Formula	Space group	Case	Functional	Remark	Result
gallium titanium oxide glass (Ga0.87Ti0.13O1.565)	-	-	ML-hybrid DFT (HSE06)	a learned potential made the glass	predicted gap with tail states 4.22 eV
Ti-Tc-In compound Ti2TcIn	P4/mmm	(111) face	ML-DFT-PBEsol	-	work function 4.47 eV
amorphous P79Ni12Si9 oxide	-	-	ML-r2SCAN+rVV10	a learned potential made the glass	density 2.68 g/cm³
Hg3Te2I2	P4/mbm	-	ML-r2SCAN+rVV10	-	mean electron mass 0.224 electron masses
CsAg2VSe3S	Ama2	-	ML-HSE06+D3	-	predicted band gap 1.65 eV
HfO2 with a Cr3Ti metal gate, interfacial oxygen 4.5 nm⁻²	-	-	ML-DFT (r2SCAN)	a learned potential made the glass	unrelaxed work of separation 3.47 J/m²
film of Fd-3m LuIr2 (111) on P6_3/mmc Ti3AlC2 (0001)	-	-	ML-r2SCAN+rVV10	this method failed a lab check	work of separation 5.40 J/m²
CdGa4P4S	R3m	-	ML-hybrid DFT (HSE06)	-	electronic permittivity 8.1
amorphous Al51Si25Ta24 oxide	-	-	an ML model of a learned potential	-	density 3.96 g/cm³
Ta0.6La0.4O2.1 on 4H-SiC	-	-	ML-r2SCAN with hybrid band edges	a learned potential made the glass; this method failed a lab check	electron barrier 0.40 eV
Nb8N5 (niobium nitride)	P-4m2	-	ML-DFT-PBEsol	-	shear modulus 125 GPa
yttrium niobium oxide glass (Nb/(Y+Nb) = 0.48)	-	-	ML-r2SCAN with HSE06's shift	a learned potential made the glass; this method failed a lab check	predicted Tauc gap 4.50 eV
YZnInTe3 (yttrium zinc indium telluride)	Cmcm	(010) face, from the bulk band edges	ML-r2SCAN+rVV10	-	ionization potential 4.45 eV
Hg4MgSe5	R3m	-	ML-r2SCAN+rVV10	-	predicted band gap 0.00 eV
CuZn (110) in contact with rock salt-structured TiN (110)	-	-	ML-r2SCAN+rVV10	this method failed a lab check	work of separation 2.65 J/m²
Fd-3m MgAl2O4 (111) with a Pbcn V2C (010) overlayer	-	-	ML-r2SCAN+rVV10 with HSE06 band edges	this method failed a lab check	electron barrier 2.10 eV
Ag (001) in contact with BN (110) (zinc blende type)	-	-	ML-r2SCAN+rVV10 with HSE06 band edges	-	electron barrier 1.97 eV
Ba2CrNbO6 (barium chromium niobium oxide)	P2_1/c	-	ML-DFT-PBEsol	-	shear modulus 94 GPa
LiTa12O12 (lithium tantalum oxide)	Im-3m	-	ML-DFT (r2SCAN)	-	predicted band gap 0.00 eV
Al (001) in contact with SiO2 (0001) (quartz type)	-	-	ML-r2SCAN+rVV10 with HSE06 band edges	-	electron barrier 2.34 eV
BaYO(BO3)	Pnma	-	ML-DFT (r2SCAN)	-	energy of formation -3.32 eV per atom
Hf0.8Al0.2O1.9 on 1L WSe2	-	-	ML-r2SCAN with hybrid band edges	a learned potential made the glass; this method failed a lab check	electron barrier 1.55 eV
TaTe2 on CdTe(001)	-	-	ML-DFT (r2SCAN)	-	interface energy 0.66 J/m²
Ca2In6Cu4SiMo3	Cmcm	-	ML-DFT (r2SCAN)	-	energy of formation -0.16 eV per atom